Surrogate-model predictions

* beta-gallium(III) oxide [C2/m, No. 12], pair made of P on the O site and a Ga interstitial: surrogate HSE06 (remark: shallow levels aren't counted) (2+/0) thermodynamic transition level above the valence band edge 4.03 eV
* monoclinic hafnia [P2_1/c, No. 14], pair made of Sc on the Hf site and Si on the O site: ML-estimated HSE06 (remark: shallow levels aren't counted) (5+/3+) thermodynamic transition level above the valence band edge 2.25 eV
* corundum aluminum oxide, As hopping between interstitial positions, triply positive: ML-r2SCAN migration barrier 3 eV
* c-boron nitride, pair made of As on the N site and Nb on the B site: ML-HSE06 (remark: shallow levels aren't counted) (0/−) thermodynamic transition level above the valence band edge 5.09 eV
* diamond cubic silicon [Fd-3m, No. 227], pair made of a Pd substitutional and a Cl interstitial defect: estimated HSE06 (remark: shallow levels aren't counted) (+/0) thermodynamic transition level above the valence band edge 0.58 eV
* quartz-type germania, pair made of Cd on the Ge site and Zr on the Ge site: ML-HSE06 binding energy of the complex (Cd(Ge)′′ + Zr(Ge)^{×} ⇌ (Cd(Ge)–Zr(Ge))′′, isolated defects minus complex) 0.14 eV
* bixbyite In2O3 [Ia-3], Ca on In's site next to Zn on In's site: ML-predicted HSE06 (remark: shallow levels aren't counted) (0/−) thermodynamic transition level above the valence band edge 1.35 eV
* rutile tin dioxide, pair made of Al on the Sn site and a Mn interstitial defect: ML-predicted HSE06 (remark: shallow levels aren't counted) (+/0) thermodynamic transition level above the valence band edge 2.68 eV
* alpha-quartz silica, pair made of As on the O site and Hf on the Si site: ML-estimated HSE06 binding energy of the complex (As(O)^{×} + Hf(Si)^{×} ⇌ (As(O)–Hf(Si))^{×}, isolated defects minus complex) 0.4 eV
* ZnSe [F-43m], Fe migration by the interstitial mechanism, zinc-blende, charge +3: ML-r2SCAN migration barrier 0.86 eV
* β-silicon carbide, pair made of Y on the Si site and a H interstitial defect: ML-predicted HSE06 binding energy of the complex (Fermi level at the valence band maximum, isolated defects minus complex) 1.16 eV
* anatase titanium dioxide [I4_1/amd, No. 141], pair made of Se on the O site and a vacant O site: ML-estimated HSE06 (remark: shallow levels aren't counted) (6+/4+) thermodynamic transition level above the valence band edge 1.41 eV
* wurtzite BeO [P63mc], Hf on Be's site next to N on O's site: ML-estimated HSE06 (remark: shallow levels aren't counted) (−/2−) thermodynamic transition level above the valence band edge 9.52 eV
* rhombohedral LAO, pair made of C on the Al site and Sn on the Al site: ML-HSE06 binding energy of the complex (C(Al)′ + Sn(Al)^{•} ⇌ (C(Al)–Sn(Al))^{×}, isolated defects minus complex) 0.42 eV
* wurtzite gallium nitride, pair made of F on the N site and Sr on the Ga site: ML-estimated HSE06 (remark: shallow levels aren't counted) (+/−) thermodynamic transition level above the valence band edge 3.04 eV
* monoclinic zirconium dioxide, pair made of B on the Zr site and a vacant Zr site: ML-predicted HSE06 binding energy of the complex (B(Zr)′ + Va(Zr)′′′′ ⇌ (B(Zr)–Va(Zr))′′′′′, isolated defects minus complex) 0.4 eV